According to ML-r2SCAN+rVV10 with HSE06 band edges, YGa2(10-11) on a TeO2(110) substrate, fit 2 (remark: this method failed a lab check) has an n-type Schottky barrier of 1.64 eV.

At the ML-r²SCAN level, amorphous Mg82Si18 oxynitride with 37% N (remark: a learned potential made the glass) shows an estimated band gap (tail states included) of 2.43 eV.

According to ML-HSE, CuLiO2 (R-3m) has an estimated VBM–CBM gap of 2.32 eV.

At the ML-r²SCAN level, Ca3AlGe2SbRh2O14 (P321) shows a static dielectric constant ε_0 of 13.4.

According to ML-r²SCAN, Ba2La2Sb3 (P21/m) has a plasma energy ħω_p of 1.13 eV.

At the ML-r2SCAN+rVV10 level, La2KAlTe5 (P-1) shows an E_form of -1.43 eV atom⁻¹.

At the ML-r²SCAN level, CdBeTe2 (cadmium beryllium telluride) (Pmc2_1, No. 26) shows an ε_elec from r2SCAN of 7.25.

At the ML-r2SCAN+U level, Fe4Ga16Li3NaO32 (P2_1, No. 4) (remark: without LO-TO splitting) shows a maximum zone-center phonon frequency (no LO-TO splitting) of 781 1/cm.

According to ML-r²SCAN, La5Y3Al2 (I213) has an electron-phonon resistivity at 300 K of 259 micro-ohm cm.

According to ML-r²SCAN, NaCuIn4 intermetallic (Cmcm, No. 63) has an estimated VBM–CBM gap of 0.00 eV.

According to ML-r2SCAN+rVV10 with HSE06 band edges, TaGe2(10-10) on a MgSb2O6(100) substrate, fit 2 (remark: this method failed a lab check) has an n-type Schottky barrier of -0.20 eV.

According to ML-HSE, a Li interstitial (Li_{i}) in LiTaO3 (lithium tantalate) (R3c, No. 161) (remark: further charges may be stable) has a (0/+1) level relative to the valence band maximum of 4.97 eV.

According to ML-r2SCAN+rVV10, a (0001) slab of Mo2C3 (molybdenum carbide) (P6_3/mmc, No. 194) has a surface energy γ of 3.27 J m-2.

At the ML-r²SCAN level, Ag2TeOS2 (Cmc2_1, No. 36) shows an effective mass of electrons of 1.04 mₑ.

According to ML-RPBE, the (001) surface of Th4N5 (I4/m) has an E_ads(H) from RPBE of -0.27 eV.

According to ML-r2SCAN+rVV10 with HSE06 band edges, Ir(001) on SrSnO3(001) (orthorhombic perovskite structure) has an n-type Schottky barrier of 0.68 eV.

At the ML-r2SCAN+rVV10 level, Y4AuS2 (yttrium gold sulfide) (Cmcm, No. 63) shows a plasma energy ħω_p of 2.50 eV.

According to ML-r²SCAN, a film of VRh3 on CdZnTe2(110) has an interface energy per unit area of 0.96 J m-2.

At the ML-r2SCAN+rVV10 level, a (001) slab of PtNi5Ga4VLi (C2/m, No. 12) shows a surface energy γ of 1.49 J m-2.

According to ML-r²SCAN, La3Y2B4Ir5Rh2 (P4mm, No. 99) has an E_form of -0.83 eV atom⁻¹.

According to ML-r2SCAN+rVV10, Sr5Nb4O15 (strontium niobium oxide) (P-3c1, No. 165) has a shear modulus μ of 68 GPa.

At the ML-r2SCAN+U and HSE06 level, Lu2Mn2O7 (Fd-3m) shows an electronic dielectric constant of 6.08.

At the ML-r2SCAN+rVV10 with HSE06 band edges level, Pb(100)/monolayer GeS (remark: this method failed a lab check) shows an n-type Schottky barrier of 0.88 eV.

At the ML-r2SCAN+rVV10 with HSE06 band edges level, Pb(001) on PbWO4(101) (scheelite structure) shows an n-type Schottky barrier of 1.84 eV.